{"compound": "film of ilmenite-type CaSnO3(01-12) on Cs2PtC2(10-10)", "method": "ML-r2SCAN+rVV10 with HSE06 band edges", "valence offset (film less substrate) [eV]": -3.77}
{"compound": "film of Si2N2O(110) on Cu2ZnGeSe4(101)", "method": "ML-r2SCAN+rVV10 with HSE06 band edges", "valence offset (film less substrate) [eV]": -1.93}
{"compound": "I41/amd GdVO4(110) on Pnma SrIn2O4(001)", "method": "ML-r2SCAN+rVV10 with HSE06 band edges", "remark": "4f levels left out", "valence offset (film less substrate) [eV]": -0.98}
{"compound": "film of KI(110) on Sr2ZnN2(110)", "method": "ML-r2SCAN+rVV10 with HSE06 band edges", "valence offset (film less substrate) [eV]": -2.22}
{"compound": "film of cubic HfO2(111) on Te2O5(100)", "method": "ML-r2SCAN+rVV10 with HSE06 band edges", "valence offset (film less substrate) [eV]": 0.37}
{"compound": "film of Ag2BaGeS4(100) on GdAlO3(001)", "method": "ML-r2SCAN+rVV10 with HSE06 band edges", "remark": "4f levels left out", "valence offset (film less substrate) [eV]": 2.78}
{"compound": "P63/mmc GaS(0001) on Fddd Ag2SO4(001)", "method": "ML-r2SCAN+rVV10 with HSE06 band edges", "valence offset (film less substrate) [eV]": 0.41}
{"compound": "P4mm PbTiO3(100) on P63/mmc Zr2N2S(0001)", "method": "ML-r2SCAN+rVV10 with HSE06 band edges", "valence offset (film less substrate) [eV]": -1.08}
{"compound": "film of CaZnF4(001) on MgIn2S4(100)", "method": "ML-r2SCAN+rVV10 with HSE06 band edges", "valence offset (film less substrate) [eV]": -3.57}
{"compound": "film of LaSeF(0001) on Ge(100)", "method": "ML-r2SCAN+rVV10 with HSE06 band edges", "valence offset (film less substrate) [eV]": -1.78}
{"compound": "film of ZnF2(110) on GaAs(110)", "method": "ML-r2SCAN+rVV10 with HSE06 band edges", "valence offset (film less substrate) [eV]": -4.66}
{"compound": "film of MgF2(100) on CaTiO3(100)", "method": "ML-r2SCAN+rVV10 with HSE06 band edges", "valence offset (film less substrate) [eV]": -2.61}
{"compound": "film of MgSe(100) on LuNbO4(22-1)", "method": "ML-r2SCAN+rVV10 with HSE06 band edges", "valence offset (film less substrate) [eV]": 2.64}
{"compound": "film of LaBO3(101) on CaZnF4(101)", "method": "ML-r2SCAN+rVV10 with HSE06 band edges", "valence offset (film less substrate) [eV]": 2.16}
{"compound": "film of LiF(100) on CsAgO(101), fit 3", "method": "ML-r2SCAN+rVV10 with HSE06 band edges", "valence offset (film less substrate) [eV]": -4.61}
{"compound": "film of ε-GaSe(0001) on In4Se3(010)", "method": "ML-r2SCAN+rVV10 with HSE06 band edges", "valence offset (film less substrate) [eV]": -0.73}
{"compound": "Pnma TlF3(010) on F-43m BP(110)", "method": "ML-r2SCAN+rVV10 with HSE06 band edges", "valence offset (film less substrate) [eV]": -3.22}
{"compound": "film of Si(100) on rhombohedral Al2O3(0001)", "method": "ML-r2SCAN+rVV10 with HSE06 band edges", "valence offset (film less substrate) [eV]": 3.96}
{"compound": "film of CaCN2(01-12) on BaBiO3(111)", "method": "ML-r2SCAN+rVV10 with HSE06 band edges", "valence offset (film less substrate) [eV]": -0.46}
{"compound": "film of SrZn2P2(0001) on CaB2O4(101)", "method": "ML-r2SCAN+rVV10 with HSE06 band edges", "valence offset (film less substrate) [eV]": 4.07}
{"compound": "F-43m BAs(110) on P213 ZrOS(110)", "method": "ML-r2SCAN+rVV10 with HSE06 band edges", "valence offset (film less substrate) [eV]": 2.29}
{"compound": "film of SrF2(111) on InGaAs2(100) [zincblende (110)]", "method": "ML-r2SCAN+rVV10 with HSE06 band edges", "valence offset (film less substrate) [eV]": -5.62}
{"compound": "film of SrGa4O7(100) on Si(110), fit 2", "method": "ML-r2SCAN+rVV10 with HSE06 band edges", "valence offset (film less substrate) [eV]": -2.83}
{"compound": "film of RbF(100) on Dy2O2Te(103)", "method": "ML-r2SCAN+rVV10 with HSE06 band edges", "remark": "4f levels left out", "valence offset (film less substrate) [eV]": -5.70}
{"compound": "film of Ag2BaGeS4(110) on Ba2PCl(0001)", "method": "ML-r2SCAN+rVV10 with HSE06 band edges", "valence offset (film less substrate) [eV]": -0.69}
{"compound": "film of Bi2GeTe4(0001) on AlGaN2(100) [wurtzite (11-20)], fit 2", "method": "ML-r2SCAN+rVV10 with HSE06 band edges", "valence offset (film less substrate) [eV]": 1.16}
{"compound": "film of Sr2Ta2O7(010) on WSe2(0001)", "method": "ML-r2SCAN+rVV10 with HSE06 band edges", "valence offset (film less substrate) [eV]": -2.34}
{"compound": "film of CaIn2P2(0001) on CdCN2(11-20), fit 3", "method": "ML-r2SCAN+rVV10 with HSE06 band edges", "valence offset (film less substrate) [eV]": 1.78}
{"compound": "film of AgYTe2(100) on SnS2(0001)", "method": "ML-r2SCAN+rVV10 with HSE06 band edges", "valence offset (film less substrate) [eV]": 1.20}
{"compound": "film of LiO(10-10) on SnO2(100)", "method": "ML-r2SCAN+rVV10 with HSE06 band edges", "valence offset (film less substrate) [eV]": 2.55}
{"compound": "film of MgI2(0001) on BAs(100)", "method": "ML-r2SCAN+rVV10 with HSE06 band edges", "valence offset (film less substrate) [eV]": -1.62}
{"compound": "C2/m As2Te3(100) on P4/mmm Ca3BN3(110)", "method": "ML-r2SCAN+rVV10 with HSE06 band edges", "valence offset (film less substrate) [eV]": -0.46}